A fitted model's guesses for possibly hypothetical materials:

## Ra4Sr2Si3 (P-62m)
ML-r²SCAN results
interconnect figure of merit ρλ: 705 ×10⁻¹⁶ Ω m²

## Ba2AuGa3 (Fmmm)
ML-r²SCAN results
interconnect figure of merit ρλ: 24.0 ×10⁻¹⁶ Ω m²

## TaSn$_{3}$S$_{8}$ (R$\bar{3}$m)
ML-r2SCAN+rVV10 results
interconnect figure of merit ρλ: 39.5 ×10⁻¹⁶ Ω m²

## Ti6WZn5 (P-62m)
ML-r²SCAN results
interconnect figure of merit ρλ: 22.9 ×10⁻¹⁶ Ω m²

## Zn$_{4}$Pd$_{2}$Pt (Cmmm)
ML-r²SCAN results
interconnect figure of merit ρλ: 13.7 ×10⁻¹⁶ Ω m²

## PtO (platinum(II) oxide) (R$\bar{3}$m)
ML-r2SCAN+rVV10 results
interconnect figure of merit ρλ: 9.8 ×10⁻¹⁶ Ω m²

## Zn$_{4}$CuPt$_{5}$ (P4/mmm)
ML-r²SCAN results
interconnect figure of merit ρλ: 10.7 ×10⁻¹⁶ Ω m²

## Ho$_{4}$P$_{3}$ (I$\bar{4}$3d)
ML-r2SCAN+rVV10 results
interconnect figure of merit ρλ: 20.3 ×10⁻¹⁶ Ω m²

## Y$_{6}$Te$_{2}$As (C2/m)
ML-r2SCAN+rVV10 results
interconnect figure of merit ρλ: 35.0 ×10⁻¹⁶ Ω m²

## In$_{4}$CuRh$_{3}$La$_{2}$ (P$\bar{4}$m2)
ML-r²SCAN results
interconnect figure of merit ρλ: 14.3 ×10⁻¹⁶ Ω m²

## AlMg$_{2}$Fe$_{9}$ (P4/mmm)
ML-r²SCAN results
interconnect figure of merit ρλ: 12.8 ×10⁻¹⁶ Ω m²

## MgCa$_{8}$Si$_{2}$ (R3m)
ML-r²SCAN results
interconnect figure of merit ρλ: 52.3 ×10⁻¹⁶ Ω m²